Machine-learning estimates, not calculations

Fm-3m RbI(110) on Ibam Ba2ZnBi2(110); ML-r2SCAN+rVV10; work of separation per unit area: 0.47 J m-2
Ca4As2O (101) [I4/mmm] deposited on lithium iodide (100) [Fm-3m]; ML-r2SCAN+rVV10; work of separation per unit area: 0.71 J m-2
tungsten (110) [Pm-3n] deposited on Nb3Te (110) [Pm-3n]; ML-r2SCAN+rVV10; work of separation per unit area: 5.89 J m-2
magnesium (0001) [P63/mmc] deposited on calcium hydride bromide (001) [P4/nmm]; ML-r2SCAN+rVV10 (remark: this method failed a lab check: work of separation); work of separation per unit area: 0.12 J m-2
Hf2Te (100) [C2/m] deposited on silica (110) [I-42d]; ML-r2SCAN+rVV10 (remark: this method failed a lab check: work of separation); work of separation per unit area: 1.84 J m-2
TiN(001) on Ta2B(101) (CuAl2 structure); ML-r2SCAN+rVV10 (remark: this method has passed no lab check, and failed one on pairs that react); interface separation energy: 3.57 J m-2
niobium-germanium (100) [Pm-3n] deposited on Ba2ZnO3 (001) [C2/c]; ML-r2SCAN+rVV10 (remark: this method failed a lab check: work of separation); work of separation per unit area: 1.67 J m-2
barium stannate (110) [Pm-3m] deposited on copper aluminum ditelluride (001) [I-42d]; ML-r2SCAN+rVV10; work of separation per unit area: 1.53 J m-2
CuAl (11-2) [C2/m] deposited on LuNiSb (110) [F-43m]; ML-r2SCAN+rVV10 (remark: this method failed a lab check: work of separation); work of separation per unit area: 2.45 J m-2
Fm-3m TaN(100) on P63/mcm Zr5Si3(10-10); ML-r2SCAN+rVV10; work of separation per unit area: 3.35 J m-2
P6/mmm CoSn(0001) on Pm-3m YZn(111); ML-r2SCAN+rVV10; work of separation per unit area: 3.48 J m-2
thallium bromide (110) [Pm-3m] deposited on silver aluminate (10-10) [P63/mmc]; ML-r2SCAN+rVV10; work of separation per unit area: 0.58 J m-2
Co(0001) on MoSi-ended Mo3Si(001) (A15 structure); ML-r2SCAN+rVV10 (remark: this method has passed no lab check, and failed one on pairs that react); interface separation energy: 4.48 J m-2
Mo(110) on B-ended ScB2(11−21) (aluminium diboride structure); ML-r2SCAN+rVV10 (remark: this method has passed no lab check, and failed one on pairs that react); interface separation energy: 4.9 J m-2
C2/c SnNb2O6(100) on Cmc21 Mg2PN3(100); ML-r2SCAN+rVV10; work of separation per unit area: 1.01 J m-2
Pm-3m PrMg(100) on Pnnm NiSb2(010); ML-r2SCAN+rVV10; work of separation per unit area: 2.71 J m-2
Zr5Te4 (110) [I4/m] deposited on Bi2TeO6 (010) [Cmce]; ML-r2SCAN+rVV10 (remark: this method failed a lab check: work of separation); work of separation per unit area: 2.3 J m-2
LuMg (100) [Pm-3m] deposited on Ba2Nb5O9 (001) [P4/mmm]; ML-r2SCAN+rVV10; work of separation per unit area: 2.44 J m-2
Ta-terminated tantalum nitride (10−12) (tungsten carbide structure) with a lead (001) overlayer; ML-r2SCAN+rVV10 (remark: this method has passed no lab check, and failed one on pairs that react); interface separation energy: 2.32 J m-2
I4/mcm Ta2B(001) on Fm-3m KH(110); ML-r2SCAN+rVV10 (remark: this method failed a lab check: work of separation); work of separation per unit area: 0.96 J m-2
HgIn (10-14) [R-3m] deposited on niobium monoxide (100) [Pm-3m]; ML-r2SCAN+rVV10; work of separation per unit area: 2.25 J m-2
Y4C5 (010) [Pbam] deposited on Nb3Te (100) [Pm-3n]; ML-r2SCAN+rVV10; work of separation per unit area: 3.06 J m-2
WC-terminated ditungsten carbide (110) (ζ-Fe2N type) with a lead (001) overlayer; ML-r2SCAN+rVV10 (remark: this method has passed no lab check, and failed one on pairs that react); interface separation energy: 1.8 J m-2
holmium arsenide (100) [Fm-3m] deposited on RbPrSe2 (10-14) [R-3m]; ML-r2SCAN+rVV10 (remark: this method failed a lab check: work of separation); work of separation per unit area: 0.71 J m-2
Cr3C (011) [Pnma] deposited on lithium bromide (100) [Fm-3m]; ML-r2SCAN+rVV10 (remark: this method failed a lab check: work of separation); work of separation per unit area: 0.61 J m-2
nickel antimonide (10-10) [P63/mmc] deposited on Pt2Ge (11-21) [P-62m]; ML-r2SCAN+rVV10; work of separation per unit area: 1.8 J m-2
I4/mmm In(101) on C2/m NbAs2(20-1); ML-r2SCAN+rVV10; work of separation per unit area: 1.51 J m-2
Ru5Si3 (010) [Pbam] deposited on Ti5Al2C3 (0001) [R-3m]; ML-r2SCAN+rVV10; work of separation per unit area: 5.01 J m-2
dicalcium stannide (001) [Pnma] deposited on gadolinium tantalate (001) [P2/c]; ML-r2SCAN+rVV10; work of separation per unit area: 1.03 J m-2
cobalt (111) [Fm-3m] deposited on BaMoO3 (111) [Pm-3m]; ML-r2SCAN+rVV10; work of separation per unit area: 3.14 J m-2
xenon (111) [Fm-3m] deposited on germanium monosulfide (100) [Pnma]; ML-r2SCAN+rVV10; work of separation per unit area: 0.2 J m-2
P63/mmc Ti(0001) on P4/mmm CoPt(001); ML-r2SCAN+rVV10; work of separation per unit area: 6 J m-2